Ag2 Cu1 Zn3 (No. 44) by ML-r²SCAN => −Re(ε)/Im(ε) at a wavelength of 633 nm 1.56